Estimates, from a fitted model

For each compound: ML-estimated band gap [electron-volts]; ML-estimated formation energy [eV atom⁻¹]
In<sub>2</sub>Ba<sub>3</sub>TeO<sub>9</sub> | 3.08 -2.38
YIrO3 | 1.85 -2.38
BiMgO<sub>3</sub> | 2.14 -1.88
Ba<sub>1.9</sub>Sr<sub>0.1</sub>FeO<sub>4</sub> | 0.91 -2.50
YN<sub>5</sub>Si<sub>3</sub> | 4.64 -1.46
Bi<sub>2</sub>F<sub>7</sub>Na (Fd-3m) | 4.52 -2.50
RhRb<sub>3</sub>I<sub>6</sub> (Fm-3m) | 1.20 -1.11
Eu<sub>2</sub>Ba<sub>2</sub>O<sub>5</sub> | 3.49 -3.25
Li<sub>2.8</sub>Tl<sub>1.2</sub>SiS<sub>4</sub> | 3.03 -1.10
Fe<sub>3</sub>SmLi<sub>2</sub>Se<sub>3</sub>O<sub>13</sub> | 2.37 -1.76
PbTe<sub>0.45</sub>Se<sub>0.35</sub>S<sub>0.188</sub>O<sub>0.012</sub> | 0.34 -0.43
InDyP<sub>2</sub> | 1.31 -0.96
NbRbSi<sub>4</sub>O<sub>11</sub> | 4.72 -2.99
Cu<sub>0.6</sub>Ag<sub>1.4</sub>ZnSnS<sub>4</sub> | 1.61 -0.51
CdNdCsSe<sub>3</sub> | 2.49 -1.56
Lu<sub>0.9985</sub>La<sub>0.0015</sub>AlO<sub>3</sub> | 7.97 -3.72
CrSmCs<sub>2</sub>S<sub>2</sub>O<sub>8</sub> | 3.02 -2.27
Sr<sub>0.5</sub>Ca<sub>0.5</sub>Sc<sub>2</sub>O<sub>4</sub> | 5.52 -3.73
BiAs3(PbO4)3 | 3.35 -1.43
Li2CdZrS4 | 2.68 -1.44
Ba2DyIr0.95Ru0.05O6 | 0.89 -2.65
Na2Zn3Se4 | 2.84 -0.99
Ca<sub>0.8</sub>Pb<sub>1.2</sub>Mn<sub>4</sub>O<sub>9</sub>F<sub>2</sub> (C2/m) | 1.66 -2.13
CaGeS4Sr | 3.28 -1.62